{"compound": "(100) tetragonal Mg₂NaRbP₂ surface", "space_group": "P4mm", "system": "from the bulk band edges", "method": "ML-HSE06", "electron affinity [eV]": 1.21}
{"compound": "orthorhombic Bi₂Ba₂O₇", "space_group": "Imma", "method": "ML-r²SCAN", "predicted least direct gap with spin-orbit coupling [eV]": 0.72}
{"compound": "orthorhombic CoLaBaO₄", "space_group": "Pnma", "method": "ML-r2SCAN+U", "distance to the next valence band of its spin [eV]": 0.000}
{"compound": "tetragonal Zn₂CO₄", "space_group": "I4mm", "method": "ML-r²SCAN", "electron polaron binding [meV]": 135}